Predictions of a model fitted to DFT for known or invented materials

ML-r2SCAN meta-GGA run on YAgAuAl (F-43m) finished: ωp = 5.3 eV
ML-r2SCAN meta-GGA run on La5Y5Mg2 (R32) finished: ωp = 1.8 eV
ML-r2SCAN meta-GGA run on MnNi2 (I41/amd) finished: ωp = 4.7 eV
ML-r2SCAN meta-GGA run on Mg4Nb4GePd4Pt3 (F-43m) finished: ωp = 1.9 eV
ML-r2SCAN meta-GGA run on ScRuRhGe (F-43m) finished: ωp = 1.4 eV
ML-r2SCAN meta-GGA run on SrOs2Be2 (I4/mmm) finished: ωp = 3.8 eV
ML-r2SCAN meta-GGA run on La2Ni7 (P63/mmc) finished: ωp = 2.3 eV
ML-r2SCAN meta-GGA run on TaRhPd (Fd-3m) finished: intraband plasma energy at the r2SCAN level = 3.6 eV